In4GeSb2Te (P2, monoclinic), (101) face
functional: ML-RPBE
energy of oxygen adsorption with the revised Perdew–Burke–Ernzerhof (RPBE) functional: 0.67 eV

PdIrNi2 (P4/mmm, tetragonal), (100) face
functional: ML-r2SCAN
CH3 adsorption energy using the regularized-restored SCAN (r²SCAN) functional: 0.27 eV

W2Mn2O9 (Pmmn, orthorhombic), (001) face
functional: an ML model of the study of adsorption in HSE06+D4 (starting from r2SCAN's structures)
adsorption energy E_ads of OH calculated using HSE06 with the D4 dispersion correction: 1.86 eV

Zr2SrBaO6 (I4mm, tetragonal), (100) face
functional: an ML model of the study of adsorption in HSE06+D4 (starting from r2SCAN's structures)
adsorption energy E_ads of CO calculated using HSE06 with the D4 dispersion correction: -0.71 eV

CaV2P2 (I4/mmm), (116) surface
functional: ML-r2SCAN
meta-GGA (r2SCAN) adsorption energy for *F: -2.51 eV

CoTa2B2 (Immm, orthorhombic), (112) face
functional: ML-r2SCAN
H2O adsorption energy using the regularized-restored SCAN (r²SCAN) functional: -1.03 eV

MgLi6Cl8 (P-42m, tetragonal), (112) face
functional: an ML model of the study of adsorption in HSE06 (starting from r2SCAN's structures)
E_ads of CO (HSE06): -0.18 eV

SnCdSc (I4/mmm, tetragonal), (001) face
functional: ML-r2SCAN
meta-GGA (r2SCAN) adsorption energy for *O: -0.53 eV

InRu4Sc3 (R-3m, rhombohedral), (11-20) face
functional: ML-RPBE
CO adsorption energy using the revised PBE functional of Hammer, Hansen and Nørskov: -2.50 eV

CaBaN (P3m1, trigonal), (11-22) face
functional: ML-RPBE
energy of nitrogen adsorption with the revised Perdew–Burke–Ernzerhof (RPBE) functional: -0.18 eV

AlTaZrGe2 (Pmma, orthorhombic), (221) face
functional: ML-RPBE
energy of hydrogen adsorption with the revised Perdew–Burke–Ernzerhof (RPBE) functional: -0.59 eV

MnTa10Ge2B2 (Immm, orthorhombic), (011) face
functional: ML-RPBE
CO adsorption energy using the revised PBE functional of Hammer, Hansen and Nørskov: -2.35 eV

Ca5CoO6 (C2/m), (20-1) surface
functional: ML-RPBE
energy of nitrogen adsorption with the revised Perdew–Burke–Ernzerhof (RPBE) functional: 2.17 eV

GaNi3Sb (P-6m2, hexagonal), (0001) face
functional: an ML model of the study of adsorption in HSE06+D4 (starting from r2SCAN's structures)
adsorption energy of oxygen from HSE06 with the D4 dispersion correction: 0.57 eV

Pd5SnBi (I4/mmm), (001) surface
functional: ML-RPBE
energy of nitrogen adsorption with the revised Perdew–Burke–Ernzerhof (RPBE) functional: 1.52 eV

FeCrZn5La5P3 (I-4m2, tetragonal), (101) face
functional: ML-r2SCAN
meta-GGA (r2SCAN) adsorption energy for *H: -0.86 eV